# Properties predicted by machine learning for materials that may not exist (not calculations)

| formula | space group | case | functional | remark | transition level above valence band (0/-1) [eV] |
|---|---|---|---|---|---|
| ordered Ga$_{0.75}$Al$_{0.25}$P | P$\bar{4}$3m | Mg substitutional on Ga (Mg$_\text{Ga}$) | ML-r2SCAN with HSE06 band edges | further charges may be stable | 0.06 |
| GaCuSeTe | I2$_{1}$2$_{1}$2$_{1}$ | Cu vacancy (V$_\text{Cu}$) | ML-HSE | further charges may be stable | 0.03 |